Estimates, from a fitted model

Each compound, then its ML-estimated formation enthalpy [eV per atom]
Ir2TiZn is -0.71
MnI is -0.51
CoTe2O5 is -1.19
SeF6 is -1.62
Li0.97K0.03I is -1.42
PdBe2 is -0.44
Al3BO6 is -3.28
BiSe0.71S0.29Cl is -0.69
EuYCo10 is -0.10
ZnSn is -0.02
V2Sn5 is -0.08
PdFe2Ge is -0.21
CaO2 (I4/mmm, tetragonal) is -2.25
FeTeBr is -0.44
ZnF is -1.87
KY(SeS3)2 is -0.87